Calculated results with some random noise added

According to approximate r2SCAN, Fe migration by the interstitial mechanism in LiTaO3 in R3c (rhombohedral, charge +3, unpaired electrons: 5) (remark: If the spin changes on the way, to 3 unpaired electrons, the barrier in r2SCAN could be as low as 2.51 eV) has a migration energy (in all three dimensions) of 2.66 eV.